Formula, Symmetry, Theory, Predicted band gap [eV]
Sc11Cu12YBa12Se36, "C2/m, #12", ML-HSE06 hybrid DFT, 1.41